Surrogate-model predictions

surrogate r²SCAN+rVV10 predicts that tetragonal Hf2Si (001) deposited on tetragonal FePt (101) has an ideal work of separation (W_sep) of 4.23 J/m². surrogate r²SCAN+rVV10 predicts that orthorhombic PbZrO3 (001) deposited on tetragonal AcOCl (001) has an ideal work of separation (W_sep) of 0.81 J/m².